Neural-network predictions

Formula; Symmetry; Theory; E_vac − E_F [eV]
InPt₂(010) surface; Immm; ML-r²SCAN; 4.8